Approximate values: calculated results with some random noise added.

For a system consisting of a R-3 CaSnF6(01-12)/F-43m GaP(110) heterostructure, the approximate r²SCAN+rVV10 with HSE06 band edges conduction offset (film less substrate) is about -0.28 eV.
Density functional theory with approximate r²SCAN+rVV10 with HSE06 band edges puts the conduction offset (film less substrate) for a Fd-3m MgAl2O4(111)/Pmc2_1 AlGaN2(100) [wurtzite (11-20)] heterostructure at 2.19 eV.
Property: conduction offset (film less substrate); system: a Pnnm RuAs2(101)/Imma Zn2SnO4(001) [spinel (100)] heterostructure; approximate r²SCAN+rVV10 with HSE06 band edges value: 0.79 eV.
This section concerns R-3c Fe2O3(0001) on P63mc CdSe(0001)A, whose conduction offset (film less substrate) in approximate r²SCAN+rVV10 with HSE06 band edges is 0.4 eV.
System: a Pnma CaSc2O4(001)/P4_2/mnm MnF2(100) heterostructure; functional: approximate r²SCAN+rVV10 with HSE06 band edges; conduction offset (film less substrate): -0.02 eV.
If you need the conduction offset (film less substrate) for a Fm-3m MgS(100)/I4_1/a SrMoO4(001) heterostructure, approximate r²SCAN+rVV10 with HSE06 band edges gives 1.3 eV.
The approximate r²SCAN+rVV10 with HSE06 band edges conduction offset (film less substrate) for a P6_3/mmc MoSe2(0001)/F-43m InAs(111)A heterostructure is about -0.23 eV.
The approximate r²SCAN+rVV10 with HSE06 band edges prediction for the conduction offset (film less substrate) of a P3_121 Se(10-10)/Pa-3 MgTe2(100) heterostructure is about -0.1 eV.
The approximate r²SCAN+rVV10 with HSE06 band edges conduction offset (film less substrate) for Fd-3m ZnFe2O4(110) on Fm-3m HfO2(110) is -1.94 eV.
